Note: every value here is a machine-learned estimate of the named method's result; none was calculated or measured. Some random noise has been added.

Within the surrogate DFT-r2SCAN approximation, the interfacial segregation energy for C on the Si sublattice placed at the Ti-on-Si(110) interface (remark: an idealized interface) takes the value -3.2 eV.
System: a single O interstitial at the buried interface of Ga0.9Al0.1O1.5-covered Si(100) (remark: an idealized interface; a learned potential made the glass); functional: surrogate DFT-r2SCAN; interface segregation energy: about -1.6 eV.
In the case of the Ta_i defect at the Si(100) face beneath a layer of Ni2B (remark: an idealized interface), the best-site segregation energy from surrogate DFT-r2SCAN is about -2.1 eV.
Note that the surrogate DFT-r2SCAN segregation energy for Be substituting for Si sitting between the Pt7Cu film and the Si(110) surface (remark: an idealized interface) is -1.7 eV.
The predicted solute segregation energy (energy with the dopant at its preferred interface site less that with it in the semiconductor) for Be at a site normally held by Si at the buried interface of V3Ge-covered SiGe(110) (remark: an idealized interface), using surrogate DFT-r2SCAN, is -1.05 eV.
Question: For the Cr_i defect at an interface site in the Mg/SiGe(110) stack (remark: an idealized interface), what is the interface segregation energy in surrogate DFT-r2SCAN? Answer: about -1.3 eV.
In this work, the solute segregation energy (energy with the dopant at its preferred interface site less that with it in the semiconductor) for the S_i defect at the Si(100) face beneath a layer of Hf5Ga3 (remark: an idealized interface) at the surrogate DFT-r2SCAN level is about -3.01 eV.
With exchange and correlation described by surrogate DFT-r2SCAN, the segregation energy per dopant atom for the Mo3Si/Si(110) interface with a single Sc interstitial (remark: an idealized interface) is -2.0 eV.
The surrogate DFT-r2SCAN prediction for the best-site segregation energy of one Mo atom in an interstitial position placed at the ZrSi2 (C49)-on-SiGe(110) interface (remark: an idealized interface) is about -2.1 eV.
In the surrogate DFT-r2SCAN description of a single Zn atom replacing Si at the junction of Sr and Si(110) (remark: an idealized interface), the dopant segregation energy (best interface site relative to the semiconductor interior, negative if the interface is preferred) is about -1.8 eV.
In the case of interstitial vanadium where Ta (bcc) meets Ge(110) (remark: an idealized interface), the segregation energy (dopant energy at the best interface site minus that inside the semiconductor) from surrogate DFT-r2SCAN is about -3.4 eV.
Within the surrogate DFT-r2SCAN approximation, the segregation energy per atom (most stable interface position minus a position inside the semiconductor) for As at a site normally held by Si at the interface that Si(111) forms with Os (remark: an idealized interface) takes the value about -0.67 eV.
This section concerns a single Sc interstitial at the interface of Ge(110) with an overlayer of PtIn2 (remark: an idealized interface), whose interfacial segregation energy in surrogate DFT-r2SCAN is -2.3 eV.
